All results below come from a machine-learned surrogate that estimates what the named method would give; none is a calculation or measurement. Some random noise has been added.

System: bismuth on a host lattice site at the buried interface of HfSi₂-covered SiGe (001) (remark: an idealized interface); functional: ML-estimated DFT-r2SCAN; segregation energy (dopant energy at the best interface site minus that inside the semiconductor): about -1.4 eV.
The binding energy E$_{b}$ for neutral pair from neutral constituents (energy released on pairing) obtained with ML-estimated DFT-HSE06 for Sb on Si's site next to Zn on Ge's site in zinc-blende SiGe (F-43m, an ordered alloy) is about 2.13 eV.
In this work, the pair binding energy (neutral defects, positive means attraction) for the Zn–Mg complex (ZnC–MgC) in diamond (C) at the ML-estimated DFT-HSE06 level is 3.4 eV.
The ML-estimated DFT-HSE06 binding energy of the complex (energy cost of separating the pair) for neutral pair from neutral constituents for the Ag–Br complex (Ag_i–Br_Si) in zinc-blende SiGe (chemically ordered alloy) is 1.68 eV.
Using ML-estimated DFT-HSE06, we find that the trapping energy (energy released when the neutral cluster binds one more neutral interstitial) for a single sulfur interstitial attached to the vacancy-dopant cluster P4V in elemental silicon is 1.60 eV.
We consider the N_As–Re_Ga complex in cubic GaAs, for which the ML-estimated DFT-HSE06 binding energy (positive if they attract) (between neutral defects) is 0.6 eV.
Property: sequential binding energy (energy with which the preformed neutral cluster holds one further neutral interstitial); system: an interstitial palladium atom bound to a monovacancy with four C substituted in its first shell in diamond cubic silicon; ML-estimated DFT-HSE06 value: 1.5 eV.
Result for Au (001) bonded to rhenium diboride-structured ReB₂ (10-10) with a sheet density of 3.1e14 nitrogen atoms per cm² in between (remark: this method has passed no lab check, and failed one on pairs that react), ML-estimated r2SCAN+rVV10 level, film-substrate work of separation (including relaxation, with the impurity remaining on the surface where it is more stable): 2.74 J m-2.
Based on ML-estimated DFT-HSE06, the binding energy (positive if they attract) (between neutral defects) for Naᵢ-Vac(Ga) in monoclinic IGZO (InGaZnO₄) (P2/m, alloy in an ordered configuration) is estimated at 5.28 eV.
ML-estimated DFT-HSE06 puts the binding energy (positive if they attract) (between neutral defects) for Re on Ge's site next to interstitial Sc in zinc-blende SiGe (F-43m, an ordered alloy) at 1.9 eV.
In the ML-estimated DFT-r2SCAN description of Cu (001) bonded to N-terminated TaN (0001) (tungsten carbide type) with 6.7e14 boron atoms per square centimetre in between (remark: not checked against measurements), the relaxed separation energy per unit area is about 1.5 J m-2.
Our ML-estimated r2SCAN+rVV10 estimate of the work of separation after relaxation for Ru (0001) in contact with B-terminated aluminium diboride-structured ScB₂ (11-21) across an interface containing 5.6 atoms of manganese per square nanometre (remark: this method has passed no lab check, and failed one on pairs that react) is 5.1 J m-2.
Based on ML-estimated DFT-HSE06, the binding energy of the complex (neutral defects, positive = bound) for the Bi_In-Vac_In associate in CuAu-I ordered InGaAs2 (ordered mixed crystal) is estimated at 1.3 eV.
Property: Eb (energy released on pairing) for neutral defects; system: a Mn interstitial adjacent to an Al interstitial (Mnᵢ–Alᵢ) in GaAs; ML-estimated DFT-HSE06 value: 1.3 eV.
